Fr1 H5 Rb4 [No. 71] by ML-r2SCAN + SOC => r2SCAN+SOC band gap 2.74 eV
Al1 Ga1 Ni2 S5 [No. 51] by ML-r2SCAN + SOC => r2SCAN+SOC band gap 0.70 eV
Si6H16Ag2Br4Al2 [P21/c] by ML-r2SCAN + SOC => r2SCAN+SOC band gap 3.66 eV
Cd1 F18 Pd3 Sr2 [No. 9] by ML-r2SCAN + SOC => r2SCAN+SOC band gap 2.05 eV
C3H6Br2Cs2N6 [No. 11] by ML-r2SCAN + SOC => r2SCAN+SOC band gap 4.87 eV
Cd3Zr4Ta4O21 [C2/c] by ML-r2SCAN + SOC => r2SCAN+SOC band gap 3.78 eV
Ba1 Bi1 F1 S2 [No. 129] by ML-r2SCAN + SOC => r2SCAN+SOC band gap 0.65 eV
moctezumite (PbUTe2O8) by ML-r2SCAN + SOC => r2SCAN+SOC band gap 1.94 eV
Ca1 La2 O10 Ti2 Zn2 [No. 1] by ML-r2SCAN + SOC => r2SCAN+SOC band gap 2.88 eV
NaCa2NSe [P4/mmm] by ML-r2SCAN + SOC => r2SCAN+SOC band gap 1.15 eV
C38H34N6 [No. 2] by ML-r2SCAN + SOC => r2SCAN+SOC band gap 2.55 eV
Ge6H9O9P3 [P-1] by ML-r2SCAN + SOC => r2SCAN+SOC band gap 3.74 eV
Cs1 H6 Ir1 Zn1 [No. 149] by ML-r2SCAN + SOC => r2SCAN+SOC band gap 2.92 eV
Ag1 Ge4 H4 N3 O2 [No. 29] by ML-r2SCAN + SOC => r2SCAN+SOC band gap 2.51 eV
Ca1 Ge16 H20 O12 P2 [No. 2] by ML-r2SCAN + SOC => r2SCAN+SOC band gap 3.18 eV
Rb2Ba2US6 [C2/m] by ML-r2SCAN + SOC => r2SCAN+SOC band gap 1.07 eV
H18 N2 P16 [No. 2] by ML-r2SCAN + SOC => r2SCAN+SOC band gap 2.48 eV
KLiBaSe2 [C2/m] by ML-r2SCAN + SOC => r2SCAN+SOC band gap 2.72 eV
H12 Ir2 K1 Pt1 Rb1 Te3 [No. 2] by ML-r2SCAN + SOC => r2SCAN+SOC band gap 1.39 eV
Sn1 Te4 Tl2 Zn1 [No. 121] by ML-r2SCAN + SOC => r2SCAN+SOC band gap 0.36 eV
S5 Ti1 Y2 [No. 62] by ML-r2SCAN + SOC => r2SCAN+SOC band gap 1.09 eV
Br4 Sn1 [No. 215] by ML-r2SCAN + SOC => r2SCAN+SOC band gap 2.37 eV
Ba3Sc2(SeO3)6 [R-3c] by ML-r2SCAN + SOC => r2SCAN+SOC band gap 4.42 eV
CsRb3Mg2Ge2 [Pm] by ML-r2SCAN + SOC => r2SCAN+SOC band gap 0.41 eV